Estimates, from a fitted model

For each compound: ML-estimated band gap [electron volts]; ML-estimated formation enthalpy [eV/atom]; ML-estimated highest optical mode frequency [THz]
Ag0.611K0.039Bi0.45I2: 1.68, -0.39, 4.55
CaGaAlSe4: 3.18, -1.3, 11.5
Lu0.45Y0.55VO4: 3.66, -3.2, 27.1
Mn₀.₁₉Zn₀.₈₁SiN₂: 3.93, -1.0, 29.0
AgBS2: 3.36, -0.36, 21.5
Cu₀.₉₅Ag₀.₀₅P₂ (P2₁/c): 1.46, -0.18, 14.8
Ag₃Pb₀.₆Hg₀.₄Sb₃S₇: 1.47, -0.25, 9.79
GaP₀.₈Sb₀.₂: 1.79, -0.43, 11.1
Cr₂SeO₅.₉₄Zr₀.₀₆ (P4₂/mnm): 2.47, -1.7, 25.3
Mn₀.₀₁TePb₀.₉₉: 0.32, -0.36, 0.982
AlZnTe₄Ga: 1.87, -0.55, 9.40
Cd₅Hg₇Te₁₂: 0.36, -0.30, 4.66
Rb₂Sn(PSe₃)₂: 2.01, -0.64, 14.2
SnBiTe₂Br: 0.55, -0.38, 5.35
CsAu₀.₉₅Ga₀.₀₅I₃: 1.10, -0.77, 5.58
Fe₀.₇₂Ni₀.₂₈Se: 0.65, -0.38, 8.18